These calculated values have been blurred a little, so none is exact

{"compound": "α-quartz SiO2", "space_group": "P3221", "system": "Mg on Si's site next to interstitial F", "method": "approximate hybrid DFT (HSE06)", "remark": "Mg_Si–F_i(-3) may not be converged; Mg_Si–F_i can rearrange into a lower defect", "(2−/3−) defect level above the top of the valence band [eV]": 4.48}
{"compound": "2H-aluminum nitride", "system": "vacancy on the aluminum sublattice adjacent to substitutional gallium on the aluminum site", "method": "approximate hybrid DFT (HSE06)", "remark": "Ga_Al–v_Al can rearrange into a lower defect", "(−/2−) defect level above the top of the valence band [eV]": 2.49}
{"compound": "β-Ga2O3", "space_group": "C2/m", "system": "Ca on Ga's site next to Si on Ga's site", "method": "approximate hybrid DFT (HSE06)", "(+/0) defect level above the top of the valence band [eV]": 0.79}
{"compound": "hafnium silicate (HfSiO4)", "space_group": "I41/amd, No. 141", "system": "silicon-on-hafnium antisite defect", "method": "approximate hybrid DFT (HSE06)", "(−/2−) defect level above the top of the valence band [eV]": 5.37}
{"compound": "ordered Hf0.5Zr0.5O2", "space_group": "Pc, No. 7", "system": "substitutional lanthanum on the hafnium site adjacent to substitutional fluorine on the oxygen site, long-range-ordered alloy", "method": "approximate hybrid DFT (HSE06)", "(−/2−) defect level above the top of the valence band [eV]": 5.3}
{"compound": "wurtzite gallium nitride", "space_group": "P63mc, No. 186", "system": "vacancy on the gallium sublattice adjacent to substitutional magnesium on the gallium site", "method": "approximate hybrid DFT (HSE06)", "remark": "Mg_Ga–v_Ga can rearrange into a lower defect", "(−/2−) defect level above the top of the valence band [eV]": 1.77}
{"compound": "zincblende gallium arsenide", "space_group": "F-43m, No. 216", "system": "substitutional silicon on the gallium site adjacent to substitutional copper on the gallium site", "method": "approximate hybrid DFT (HSE06)", "remark": "at or just beyond a band edge in HSE06", "(+/0) defect level above the top of the valence band [eV]": 0.03}
{"compound": "MgO", "space_group": "Fm-3m", "system": "F on O's site next to a vacancy of O", "method": "approximate hybrid DFT (HSE06)", "(2+/+) defect level above the top of the valence band [eV]": 3.47}
{"compound": "hafnium oxide (HfO2)", "space_group": "Pca21, No. 29", "system": "hydrogen in an interstitial position adjacent to substitutional strontium on the hafnium site", "method": "approximate hybrid DFT (HSE06)", "remark": "the host may rearrange around Sr_Hf–H_i(+2); the host may rearrange around Sr_Hf–H_i(+1)", "(2+/+) defect level above the top of the valence band [eV]": 0.47}
{"compound": "α-alumina", "space_group": "R-3c, No. 167", "system": "substitutional gallium on the aluminum site adjacent to substitutional carbon on the oxygen site", "method": "approximate hybrid DFT (HSE06)", "(0/−) defect level above the top of the valence band [eV]": 3.62}
{"compound": "tetragonal strontium titanate", "system": "vacancy on the oxygen sublattice adjacent to substitutional aluminum on the titanium site", "method": "approximate hybrid DFT (HSE06)", "remark": "sensitive to the host's soft mode; the perfect host can distort, which the reference lacks", "(2+/+) defect level above the top of the valence band [eV]": 1.01}
{"compound": "A-lanthanum oxide", "system": "substitutional fluorine on the oxygen site adjacent to substitutional aluminum on the lanthanum site", "method": "approximate hybrid DFT (HSE06)", "(+/0) defect level above the top of the valence band [eV]": 4.69}
{"compound": "ZnTe", "space_group": "F-43m", "system": "Al on Zn's site next to Cl on Te's site", "method": "approximate hybrid DFT (HSE06)", "remark": "the host may rearrange around Al_Zn–Cl_Te(0); Al_Zn–Cl_Te can rearrange into a lower defect", "(2+/0) defect level above the top of the valence band [eV]": 2.32}
{"compound": "CuAu-I ordered InGaAs2", "space_group": "P-4m2", "system": "S on As's site next to a vacancy of Ga, an ordered alloy", "method": "approximate hybrid DFT (HSE06)", "remark": "S_As–v_Ga(0) may not be converged", "(0/−) defect level above the top of the valence band [eV]": -0.04}
{"compound": "c-boron nitride", "system": "vacancy on the boron sublattice adjacent to substitutional sulfur on the nitrogen site", "method": "approximate hybrid DFT (HSE06)", "(−/2−) defect level above the top of the valence band [eV]": 3.47}
{"compound": "wurtzite beryllium oxide", "space_group": "P63mc, No. 186", "system": "beryllium divacancy", "method": "approximate hybrid DFT (HSE06)", "remark": "v_Be–v_Be(-3) may not be converged; v_Be–v_Be can rearrange into a lower defect", "(2−/3−) defect level above the top of the valence band [eV]": 3.24}
{"compound": "α-quartz germanium dioxide", "system": "oxygen divacancy", "method": "approximate hybrid DFT (HSE06)", "(0/−) defect level above the top of the valence band [eV]": 5.04}
{"compound": "rutile TiO2", "space_group": "P42/mnm", "system": "F on O's site next to Nb on Ti's site", "method": "approximate hybrid DFT (HSE06)", "remark": "sensitive to the host's soft mode", "(2+/+) defect level above the top of the valence band [eV]": 2.64}
{"compound": "alpha-SnO", "space_group": "P4/nmm", "system": "Ga on Sn's site next to Ga on Sn's site", "method": "approximate hybrid DFT (HSE06)", "(2+/0) defect level above the top of the valence band [eV]": -0.12}
{"compound": "2H-MoS2", "space_group": "P63/mmc", "system": "F on S's site next to W on Mo's site", "method": "approximate hybrid DFT (HSE06)", "(+/0) defect level above the top of the valence band [eV]": 1.03}
{"compound": "zincblende indium phosphide", "space_group": "F-43m, No. 216", "system": "substitutional oxygen on the phosphorus site adjacent to substitutional nitrogen on the phosphorus site", "method": "approximate hybrid DFT (HSE06)", "(+/0) defect level above the top of the valence band [eV]": 1.26}
{"compound": "4H-SiC", "space_group": "P63mc", "system": "B on C's site next to Be on Si's site", "method": "approximate hybrid DFT (HSE06)", "remark": "B_C–Be_Si can rearrange into a lower defect", "(2−/3−) defect level above the top of the valence band [eV]": 2.76}
{"compound": "zincblende Si0.5Ge0.5", "system": "vacancy on the silicon sublattice adjacent to substitutional phosphorus on the silicon site, long-range-ordered alloy", "method": "approximate hybrid DFT (HSE06)", "remark": "P_Si–v_Si(-1) can rearrange into a lower defect; P_Si–v_Si can rearrange into a lower defect", "(0/−) defect level above the top of the valence band [eV]": 0.17}
{"compound": "monoclinic zirconia", "space_group": "P21/c, No. 14", "system": "fluorine in an interstitial position adjacent to substitutional germanium on the zirconium site", "method": "approximate hybrid DFT (HSE06)", "remark": "Ge_Zr–F_i can rearrange into a lower defect", "(0/−) defect level above the top of the valence band [eV]": 1.66}